Estimates for ideal, clean interfaces

orthorhombic CoGe₂(201)/tetragonal Sn(100) interface | ML-predicted r2SCAN+rVV10 | interface separation energy: 1.38 J/m^2